A fitted model's guesses for possibly hypothetical materials (not calculations)

* Cs2Ba in P63/mmc, (10-12) surface: ML-RPBE adsorption energy of N by RPBE 0.13 eV
* cubic PbTe (100) on top of cubic GaP (110): ML-r2SCAN+rVV10 with HSE06 band edges valence offset (film less substrate) 0.32 eV
* VIr3/4H-SiC (000-1) metal-semiconductor junction: ML-r2SCAN with HSE06 band edges (remark: this method failed a lab check) electron barrier 1.23 eV
* amorphous Mg–Si–Ti–O (21.5 at.% Mg, 16.6 at.% Si, 2.4 at.% Ti and 59.5 at.% O): ML-r2SCAN meta-GGA (remark: a learned potential made the glass) formation energy -2.94 eV/atom